Machine-learning estimates, not calculations

Q: What does ML-r2SCAN+rVV10 give for Ba₂HfS₄(001) (I4/mmm) on a cesium hexachlorostannate (110) (Fm-3m) substrate?
A: The work of separation per unit area is 0.22 J/m^2.

Task: estimate the ML-r2SCAN+rVV10 result for Gd₂BiO₂(103) (I4/mmm) on a titanium(0001) (P6₃/mmc) substrate.
Answer: work of separation per unit area 2.9 J/m^2

Q: What does ML-r2SCAN+rVV10 give for indium(101) (I4/mmm) on a boron nitride (111)B (F-43m) substrate (remark: this method failed a lab check: work of separation)?
A: The work of separation per unit area is 1.21 J/m^2.

Q: What does ML-r2SCAN+rVV10 give for I-42d CuPN2(100) on Pnma Sn2S3(001)?
A: The work of separation per unit area is 1.03 J/m^2.

Q: What does ML-r2SCAN+rVV10 give for Sc₅Ge₃(10-11) (P6₃/mcm) on a hafnium tritelluride (001) (P2₁/m) substrate?
A: The work of separation per unit area is 1.47 J/m^2.

Q: What does ML-r2SCAN+rVV10 give for rhodium(100) (Fm-3m) on a BeO₂H₂(011) (P2₁2₁2₁) substrate (remark: this method failed a lab check: work of separation)?
A: The work of separation per unit area is 0.71 J/m^2.

Q: What does ML-r2SCAN+rVV10 give for Ru₅Si₃(010) (Pbam) on a hafnium monosilicide (110) (Pnma) substrate?
A: The work of separation per unit area is 4.52 J/m^2.

Task: estimate the ML-r2SCAN+rVV10 result for calcium oxide (100) (Fm-3m) on a tungsten trioxide (001) (P4/nmm) substrate.
Answer: work of separation per unit area 0.41 J/m^2

Q: What does ML-r2SCAN+rVV10 give for ZrRu(100) (Pm-3m) on a diplatinum silicide (100) (I4/mmm) substrate?
A: The work of separation per unit area is 4.15 J/m^2.

Task: estimate the ML-r2SCAN+rVV10 result for copper(110) (Fm-3m) on a trimolybdenum silicide (110) (Pm-3n) substrate.
Answer: work of separation per unit area 4.29 J/m^2

Task: estimate the ML-r2SCAN+rVV10 result for tin disulfide (0001) (P-3m1) on a lithium antimonide (111) (Fm-3m) substrate.
Answer: work of separation per unit area 0.68 J/m^2

Q: What does ML-r2SCAN+rVV10 give for magnesium oxide (100) (Fm-3m) on a barium trisulfide (001) (P-42₁m) substrate?
A: The work of separation per unit area is 0.32 J/m^2.

Q: What does ML-r2SCAN+rVV10 give for P4/mmm Sr2Nb5O9(001) on R-3m MoB2(10-11)?
A: The work of separation per unit area is 2.23 J/m^2.

Task: estimate the ML-r2SCAN+rVV10 result for NdCd(100) (Pm-3m) on a nickel monosilicide (111) (Pnma) substrate.
Answer: work of separation per unit area 3.4 J/m^2

Task: estimate the ML-r2SCAN+rVV10 result for palladium(110) (Fm-3m) on a titanium trialuminide (112) (I4/mmm) substrate.
Answer: work of separation per unit area 4.29 J/m^2

Q: What does ML-r2SCAN+rVV10 give for Y(0001) on N-ended Ti3AlN(111) (antiperovskite structure) (remark: this method has passed no lab check, and failed one on pairs that react)?
A: The interface separation energy is 3.11 J/m^2.